Rough figures, taken from calculations and perturbed at random.

Method: approximate r2SCAN+rVV10; property: separation work; structure: WB2(0001) [P6_3/mmc] on PtS2(0001) [P-3m1] (remark: this method failed a lab check: work of separation); value: 2.55 J/m^2.
Density functional theory with approximate r2SCAN+rVV10 with HSE06 band edges puts the valence band offset of TiO2 with respect to ZnGeAs2 for the TiO2(112) [I4_1/amd]/ZnGeAs2(100) [I-42d] heterointerface at -2.98 eV.
The value we adopt for the approximate r2SCAN+rVV10 with HSE06 band edges conduction band offset of HfS2 with respect to Mo0.75W0.25Se2 of monolayer HfS2 stacked on monolayer MoxW1−xSe2 (x = 0.75) is -0.87 eV.
The approximate DFT-r2SCAN number for the diffusion activation energy of the Ti–vacancy pair moving on the Nb sublattice in bcc Nb is 2.88 eV.
Approximate r2SCAN+rVV10 with HSE06 band edges | the Sr2Ge(001) [Pnma]/C(100) [Fd-3m] heterointerface | conduction band offset of Sr2Ge with respect to C | -3.54 eV
Within the approximate r2SCAN+rVV10 with HSE06 band edges approximation, the valence band offset of Ba3GeO with respect to Cu3NbS4 for the Ba3GeO(010) [Pnma]/Cu3NbS4(100) [P-43m] heterointerface takes the value 2.3 eV.
With the approximate DFT-HSE06 functional, the (+/0) CTL above the VBM for an Al monovacancy adjacent to a Zn-on-Al substitution (VAl–ZnAl) in wurtzite AlN (remark: Zn_Al–v_Al(+1) can rearrange into a lower defect; Zn_Al–v_Al can rearrange into a lower defect) works out to 0.21 eV.
Approximate DFT-r2SCAN grain boundary segregation free energy for the Sc impurity in HCP Co at T = 850 K: about -0.7 eV.
Based on approximate DFT-r2SCAN, the metastable acceptor ionization energy (0/-) for a Sr-on-Hf substitution adjacent to a Si-on-Hf substitution (SrHf–SiHf) in monoclinic HfZrO4 (#7, alloy in an ordered configuration) (remark: the host may rearrange around Si_Hf–Sr_Hf(0)) is estimated at 0.51 eV.
Property: vacancy formation energy (E_vf); system: the Al–vacancy pair moving on the Mo sublattice in bcc Mo; approximate DFT-r2SCAN value: about 2.9 eV.
Note that the approximate DFT-r2SCAN upper-bound estimate of the (1 0 0) in-plane migration energy barrier for migration of the Zr interstitial in β-Ga2O3 (4+ charge state) (remark: In r2SCAN a form with the displaced host atom further from the guest, or the host further rearranged, lies up to 0.2 eV below the lowest compact form) is about 2.0 eV.
[approximate PBE0] The acceptor ionization energy (0/-) for interstitial N (N(i)) in 2H-AlN is 3.22 eV.
The short answer is that the approximate DFT-r2SCAN grain boundary segregation free energy for Mo in Cu at 750 K is about -0.62 eV.
For vanadium migration by the vacancy mechanism in Rh (Fm-3m, fcc, on Rh's site, paired with a vacancy of Rh), the diffusion activation energy at the approximate DFT-r2SCAN level of theory is 3.95 eV.
For a F-on-O substitution adjacent to a F-on-O substitution (FO–FO) in wurtzite BeO (#186), the metastable (0/-) CTL below the CBM at the approximate DFT-HSE06 level of theory is about 1.29 eV.
Property: metastable (0/-) CTL below the CBM; system: a H interstitial defect (H(i)) in monoclinic HfZrO4 (#7, alloy in an ordered configuration); approximate DFT-HSE06 value: about 2.78 eV.
For reference, the approximate DFT-r2SCAN E_rel (substitutional, Ge atomic layer 2, main interface site = 0) for substitutional In on Ge or Si sites at the Ge/Si0.25Ge0.75(001) interface (1.59×10¹⁴ cm⁻²) (remark: the alloy is an ordered stand-in) is -0.02 eV.
